Rough figures, taken from calculations and perturbed at random.

We consider a P4/mmm TiAl(101)/Cmc2₁ Gd₃GaO₆(110) stack (remark: this method failed a lab check: a barrier's change between two metals on one substrate; 4f levels left out), for which the approximate r2SCAN+rVV10 with HSE06 band edges p-type barrier height is 3.85 eV.
Q: What is the approximate HSE06 with spin–orbit coupling valence band lineup (GaSb measured from In₀.₂₅Al₀.₆₈₇₅Ga₀.₀₆₂₅P₀.₃₁₂₅Sb₀.₆₈₇₅) for the GaSb–In₀.₂₅Al₀.₆₈₇₅Ga₀.₀₆₂₅P₀.₃₁₂₅Sb₀.₆₈₇₅ heterointerface on GaSb(110)? A: about 0.49 eV.
For the binding energy of the complex (energy cost of separating the pair) for Mg_Sc⁻ + Hᵢ⁺ ⇌ (Mg_Sc-Hᵢ)⁰ of the Hᵢ-Mg_Sc associate in cubic Sc₂O₃, approximate r²SCAN yields 0.48 eV.
The approximate r2SCAN (Ansatz, on VASP's structure, k points: 3) value of the ΔΦ_Bn for As_Si at the a-Ti₀.₅₀Si₀.₅₀/Si interface (wide sample 1, layer 2, site 7, nearest neighbors: 2 Ti, 4 Si) is 0.15 eV.
Question: For the Vac_Zr-Ge_Zr associate in baddeleyite (ZrO₂) (remark: Ge_Zr–v_Zr(-4) may not be converged), what is the metastable transition level ε(4−/5−) measured from the VBM in approximate PBE0? Answer: 4.3 eV.
Entry for the Vac_O-F_O associate in theta-Al₂O₃ (C2/m, no. 12): approximate r²SCAN binding energy of the complex (energy cost of separating the pair) for F_O⁻ + Vac_O⁰ ⇌ (F_O-Vac_O)⁻ = 0.9 eV.
When B substituting for Al, Ga or In at the In₀.₅Al₀.₅P/In₀.₅Ga₀.₅P(001) interface (1.55×10¹⁴ per cm²) is treated with approximate r²SCAN, the impurity energy difference (In₀.₅Al₀.₅P bulk minus In₀.₅Ga₀.₅P bulk) is about -0.04 eV.
This section concerns a vacancy of O next to a vacancy of O in alpha-SnO (P4/nmm), whose binding energy of the complex (energy cost of separating the pair) for Fermi energy at the valence band edge in approximate HSE06 is about -0.17 eV.
The approximate r2SCAN+rVV10 functional places the work per unit area to separate the interface into two free surfaces for Pm3̄m RuAl(100) grown on I4̄ Ni₃P(110) at about 4.9 J/m2.
Within approximate r2SCAN+rVV10, the unrelaxed work of separation W_sep for 1L WSe₂ on a graphite electrode comes to about 0.12 J/m2.
When the In₀.₃₁₂₅Al₀.₆₂₅Ga₀.₀₆₂₅As₀.₀₆₂₅P₀.₉₃₇₅–GaAs heterointerface on GaAs(001) is treated with approximate HSE06 with spin–orbit coupling, the conduction band lineup (GaAs measured from In₀.₃₁₂₅Al₀.₆₂₅Ga₀.₀₆₂₅As₀.₀₆₂₅P₀.₉₃₇₅) is -0.04 eV.
Checked the approximate r²SCAN unrelaxed work of separation for Y3Ni on amorphous SiO2 (remark: a learned potential made the glass) and got 3.08 J/m2.
The approximate HSE06 prediction for the segregation energy from bulk In₀.₅Ga₀.₅P of interfacial Te occupying As or P lattice sites in the In₀.₅Ga₀.₅P/GaAs(001) heterostructure (1.56×10¹⁴ per cm²) is about -0.1 eV.
Approximate HSE06 | interstitial vanadium diffusion in zinc-blende GaP (q = 0, unpaired electrons: 5) | migration energy (E_m) for three-dimensional transport | about 1.28 eV
Within approximate r2SCAN+rVV10 with HSE06 band edges, the valence band lineup (GaS measured from CdCl₂) for CdCl₂/GaS bilayer (remark: this method failed a lab check: barrier for holes) comes to about 1.8 eV.
Entry for interfacial Cd occupying Ga or In lattice sites in the In₀.₂₅Ga₀.₇₅As/GaAs(001) heterostructure (0.78×10¹⁴ per cm²): approximate r²SCAN segregation energy from bulk In₀.₂₅Ga₀.₇₅As = 0.1 eV.
